Surrogate-model predictions

formula  functional  remark  ideal work of separation [J m-2]
NdPt2(111)/dihafnium silicide (001) interface  estimated r2SCAN+rVV10  -  3.7
magnesium(0001)/zinc metagermanate (0001) interface  estimated r2SCAN+rVV10  this method failed a lab check: work of separation  1.1
NbAu2(10-11)/iron rhodium (100) interface  estimated r2SCAN+rVV10  -  3.8
hafnium disulfide (0001)/calcium sulfate (001) interface  estimated r2SCAN+rVV10  -  0.2